# Approximate values from a learned model for real and hypothetical materials

crystal & space group & system & theory & result \\
\hline
amorphous As6Si11Se83 & - & - & an ML model of a learned potential & density 3.77 g/cm3 \\
monoclinic Zn$_2$SnF$_6$ & Pm, no. 6 & - & ML-r2SCAN and HSE06 & ε$_∞$ 2.66 \\
cubic K$_2$AuNpO$_6$ & Fm$\bar{3}$m, no. 225 & - & ML-r²SCAN & estimated E$_{gap}$ 0.64 eV \\
Ca5Zr2Sc2O12 & Pnnm & - & ML-r²SCAN & effective hole mass 3.15 mₑ \\
triclinic CoAs$_2$ (cobalt diarsenide) & P$\bar{1}$, no. 2 & (100) surface plane & ML-RPBE & N adsorption energy (RPBE) 1.57 eV \\
cubic LiCoZn$_2$ & Fm$\bar{3}$m, no. 225 & - & ML-PBEsol & enthalpy of formation -0.07 eV atom⁻¹ \\
CsEuCr2O8 & C2/m & - & ML-r²SCAN & enthalpy of formation -2.27 eV atom⁻¹ \\
NiAl(110)/monolayer MoTe$_2$ & - & - & ML-r2SCAN+rVV10 & work of adhesion W$_{adh}$ for rigid separation 0.78 J/m² \\